Estimated by a model fitted to DFT

Diffusion of interstitial Co in θ-Al2O3 (+2 charge state) was studied in surrogate HSE06, where its migration barrier equals 0.41 eV.
Within surrogate r²SCAN, diffusion of interstitial Cu in 4H-SiC (neutral) is found to have a migration barrier of 1.14 eV.
Diffusion of interstitial Al in anatase TiO2 (+1 charge state) was studied in ML-predicted r²SCAN, where its migration barrier equals 1.39 eV.
Within ML-r²SCAN, V_Si-mediated Be_Si diffusion in Si (+2 charge state) is found to have a migration barrier of 1.47 eV.
Diffusion of interstitial Nb in GaN (neutral) was studied in ML-estimated r²SCAN, where its migration barrier equals 1.43 eV.
Diffusion of interstitial Au in diamond-cubic C (neutral) was studied in ML-predicted r²SCAN, where its migration barrier equals 5.13 eV.
Within ML-estimated r²SCAN, diffusion of interstitial vanadium in cuprite Cu2O (+4 charge state) is found to have a migration barrier of 0.86 eV.
Diffusion of interstitial Mn in rutile GeO2 (+3 charge state) was studied in estimated r²SCAN, where its migration barrier equals 0.85 eV.
B migration by the interstitial mechanism in CaF2 (space group Fm-3m) (fluorite-type, charge +1) was studied in ML-estimated r²SCAN, where its migration barrier equals 0.9 eV.
V_Si-mediated Zn_Si diffusion in fluorite-type CoSi2 was studied in ML-r²SCAN, where its migration barrier equals 1.92 eV.
Within ML-estimated r²SCAN, V_O-mediated F_O diffusion in wurtzite BeO (+3 charge state) is found to have a migration barrier of 1.91 eV.
Pt migration by the interstitial mechanism in GaSb (space group F-43m) (zinc-blende, charge 0) was studied in ML-r²SCAN, where its migration barrier equals 0.48 eV.
Within ML-predicted r²SCAN, diffusion of interstitial Ti in zircon-type ZrSiO4 (neutral) is found to have a migration barrier of 0.6 eV.
Within ML-r²SCAN, diffusion of interstitial Mn in ZnO (neutral) is found to have a migration barrier of 0.51 eV.
Pt migration by the interstitial mechanism in ZrO2 (space group P42/nmc) (tetragonal, charge +2) was studied in surrogate r²SCAN, where its migration barrier equals 2.23 eV.